Approximate values from a learned model for known or invented materials.

With ML-r2SCANh, we obtain for tetragonal AgTbS₂ [P4̄2₁m] (remark: without LO-TO splitting) a highest-frequency Γ mode without LO–TO splitting of 318 cm-1. With ML-r2SCAN, we obtain for orthorhombic Cu₉Nb₂LaTe₅Se₆ [Ibam] (remark: without LO-TO splitting) a highest-frequency Γ mode without LO–TO splitting of 299 cm-1. Calculations on ZrW2 [Fd-3m] with ML-r2SCAN (remark: without LO-TO splitting) yield a highest-frequency Γ mode without LO–TO splitting of 262 cm-1. Calculations on trigonal Ru₂VO₇P [P3m1] with ML-r2SCAN (remark: without LO-TO splitting) yield a highest-frequency Γ mode without LO–TO splitting of 1027 cm-1.